Neural-network predictions:

Al1 Sc1 Ti1 V1 (F$\bar{4}$3m); ML-r2SCAN; elastic shear modulus: 58 GPa
film of Cd(0001) on VB(111); ML-r2SCAN+rVV10 (remark: this method failed a lab check); reversible work per unit area to separate the interface into two free surfaces: 1.92 J m-2
(20$\bar{1}$)-oriented In2 Se5 surface (C2); ML-r2SCAN; valence band maximum below the vacuum level: 5.64 eV
Im-3m Cs(110) on Fm-3m LiF(100), fit 2; ML-r2SCAN+rVV10 (remark: this method failed a lab check); work per unit area to separate the interface into two free surfaces: 0.12 J m-2
F6 Li1 Sb1 (R$\bar{3}$); ML-r2SCAN; electronic part of the relative permittivity (ε$_{el}$): 2.04
Cr3 Ga1 S8 Zn2 (R$\bar{3}$m); ML-r2SCAN and PBEsol+U; static dielectric constant ε$_0$: 12.8
single-layer ZrNCl on a Pd(111) electrode; ML-r2SCAN+rVV10; unrelaxed interfacial cleavage energy: 0.49 J m-2
RbNb2PS10 (Pc); ML-r2SCAN; electronic part of the relative permittivity (ε$_{el}$): 5.15
RuSi(110)/CuGaS$_2$(110) interface; ML-r2SCAN+rVV10 with HSE06 band edges; valence band offset of RuSi with respect to CuGaS$_2$: 0.84 eV
a-Ge$_{55}$Se$_{45}$; an ML model of a learned potential; dens.: 4.68 g/cm³
amorphous Al73Ca17Si10 oxide; ML-r2SCAN+rVV10 (remark: a learned potential made the glass); E-modulus: 117 GPa
BaW2O6 (Cmcm); ML-r2SCANh; electronic part of the relative permittivity (ε$_{el}$): 6.84
Al1 Ga1 La2 (Amm2); ML-r2SCAN; plasma frequency: 2.39 eV
Cs2 K4 S13 Y4 (P1); ML-HSE06; estimated E$_{gap}$: 2.60 eV
a-Ga$_9$Ge$_6$As$_{16}$Te$_{61}$Se$_8$; ML-r2SCAN+D3 (remark: a learned potential made the glass); energy of formation per atom: -0.01 eV per atom
a-Ge$_{27}$Si$_9$Sb$_{17}$Se$_{35}$S$_{12}$; ML-r2SCAN+D3 (remark: a learned potential made the glass); energy of formation per atom: -0.16 eV per atom
(11$\bar{1}$)-oriented Cu1 Nd1 S2 surface (P2$_1$/c); ML-r2SCAN+rVV10; E$_{surf}$: 0.75 J m-2
In1 Na1 P14 Sb4 Sn4 (I$\bar{4}$), at 300 K; ML-r2SCAN; lattice thermal conductivity κ$_l$ in the absence of isotopic disorder: 1.82 W/m-K
amorphous Sb15As17Se68; ML-HSE06 (remark: a learned potential made the glass); estimated E$_{gap}$ (excl. tail states): 1.81 eV
Cs1 F6 Hg1 Rb2 (P2$_1$/c); ML-HSE06; estimated E$_{gap}$: 1.60 eV
Pa-3 PdSb2(110) on Fd-3m C(100), fit 4; ML-r2SCAN+rVV10 with HSE06 band edges (remark: this method failed a lab check); Φ$_{Bn}$: 4.32 eV
Al12 Nb1 Y4 (I4/mmm); ML-r2SCAN; plasma frequency: 3.27 eV
BaLa2PdO5 (P4/mbm), Cl on O's site; ML-HSE06 (remark: further charges may be stable); trap level E$_t$ − E$_v$ (+/0): 2.92 eV
Al16 Ti8 W9 (P$\bar{6}$2m); ML-r2SCAN; E$_f$: -0.25 eV per atom